A fitted model's guesses (not simulated directly):

We ran ML-r²SCAN on Ga9Ge4NiPr (No. 11) and found that its imaginary dielectric function ε_2 (interband only) at 1.25 eV is 54.2. We ran ML-r²SCAN on Bi2Hf4Mo3 (No. 166) and found that its crystal density is 12.4 g cm⁻³. When Gd12Ti2IrN2O29 (I-4) is calculated with ML-r2SCAN+U and HSE06, the hydrostatic piezoelectric strain coefficient (magnitude) is 0.67 pC/N. We ran ML-r²SCAN on Tm3AsS2 (Immm) and found that its lowest of the three principal unscreened plasma energies is 5.31 eV.